Estimated by a model fitted to DFT

Q: What does estimated r²SCAN+rVV10 give for Ti9Se2(010)/Tc(0001)?
A: The W_sep is 3.3 J m⁻².

Q: What does estimated r²SCAN+rVV10 give for Be(0001)/GaO2H(100) (remark: this method failed a lab check: work of separation)?
A: The W_sep is 0.4 J m⁻².

Q: What does estimated r²SCAN+rVV10 give for IrO2(110)/HoS(100)?
A: The W_sep is 3.1 J m⁻².

Q: What does estimated r²SCAN+rVV10 give for ScSe(100)/BaWO4(112) (remark: this method failed a lab check: work of separation)?
A: The W_sep is 0.8 J m⁻².

Task: estimate the estimated r²SCAN+rVV10 result for VRh3(100)/MgPd(110).
Answer: W_sep 3.4 J m⁻²

Task: estimate the estimated r²SCAN+rVV10 result for TiSi(110)/t-HfO2(100) (remark: this method failed a lab check: work of separation).
Answer: W_sep 1.6 J m⁻²

Task: estimate the estimated r²SCAN+rVV10 result for C2/m AlNbO4(20-1) on I4/mmm RbAgO(110).
Answer: W_sep 0.9 J m⁻²

Q: What does estimated r²SCAN+rVV10 give for the interface between Al3Sc(111) and paratellurite-structured TeO2(101) (remark: this method failed a lab check: a work of adhesion's change between two substrates)?
A: The W_sep is 2.2 J m⁻².

Q: What does estimated r²SCAN+rVV10 give for Fm-3m SrS(100) on I-42d CdSiAs2(101)?
A: The W_sep is 0.4 J m⁻².

Q: What does estimated r²SCAN+rVV10 give for I41/amd Mo2N(001) on Amm2 La4O4Se3(100) (remark: this method failed a lab check: work of separation)?
A: The W_sep is 1.5 J m⁻².

Task: estimate the estimated r²SCAN+rVV10 result for SrTl(111)/TiSb2(110).
Answer: W_sep 1.7 J m⁻²

Q: What does estimated r²SCAN+rVV10 give for Fm-3m Cu(100) on Pnnm Ti2Se(110)?
A: The W_sep is 2.8 J m⁻².